tetragonal Cu<sub>2</sub>ZnSnSe<sub>4</sub> (001) deposited on orthorhombic Sr<sub>2</sub>In<sub>2</sub>O<sub>5</sub> (100), fit 2 by ML-r²SCAN+rVV10 (remark: this method failed a lab check) → ideal work of separation 1.79 J/m^2
Mn<sub>2</sub>As<sub>7</sub> (manganese arsenide) (space group Pbam, orthorhombic), As vacancy diffusion, path: the easiest by ML-r²SCAN on a learned potential's paths → barrier height for migration 0.52 eV
BiGaGe6O16 (space group P4/mmm) by ML-HSE06 hybrid DFT → clamped-ion dielectric permittivity ε(∞) 4.26
Zr<sub>2</sub>Ti<sub>3</sub>Ge<sub>4</sub> (zirconium titanium germanide) (space group P2<sub>1</sub>/c, monoclinic), (3 0 -2) surface by ML-r2SCAN meta-GGA → WF 3.95 eV
Ca4HoO(BO3)3 (space group Cm), (31-1) surface by ML-r²SCAN+rVV10 → γ<sub>surf</sub> 1.19 J/m^2
crystalline YZrN<sub>2</sub>/amorphous HfSiO<sub>4</sub> stack by ML-r2SCAN meta-GGA (remark: a learned potential made the glass) → unrelaxed W<sub>sep</sub> 1.71 J/m^2
ScTi2Ni9 (space group P4/mmm) by ML-r2SCAN meta-GGA → estimated band gap E<sub>g</sub> 0.00 eV
tetragonal ZnF<sub>2</sub> (100)/trigonal HfS<sub>2</sub> (0001) heterojunction by ML-r²SCAN+rVV10 with HSE06 band edges → VBO (film relative to the substrate) -3.34 eV
ordered Sr<sub>0.5</sub>Ca<sub>0.5</sub>NpNiS<sub>3</sub> (space group Cmcm, orthorhombic), 300 K by ML-r²SCAN+rVV10 → isotopically pure lattice thermal conductivity 2.18 W/(m K)
a-SiO<sub>2</sub>/(Ca,Zr)O<sub>x</sub>/a-HfO<sub>2</sub> (Ca:Zr = 50:50 in the interlayer) by ML-r2SCAN meta-GGA (remark: a learned potential made the glass; this method failed a lab check; the HfO2 is largely crystalline) → Vth change -0.494 V
Ti2TaSn2N2 (space group P-1), (1-10) surface by ML-r2SCAN meta-GGA → WF 3.91 eV
amorphous Sn60Mg26B14 oxide by ML-r²SCAN+rVV10 (remark: a learned potential made the glass) → E<sub>form</sub> -2.09 eV/atom